Estimates from a network trained on simulations for known or invented materials:

ML-r2SCAN+U shifted to the HSE06 gap gives LaSn2Pt3(PO4)6 in P1 a direct absorption coefficient at 589 nm of 1.2 per μm. ML-r2SCAN+rVV10 shifted to the HSE06 gap gives C12H12LiO12Sm in C2221 a direct absorption coefficient at 589 nm of 0.0 per μm.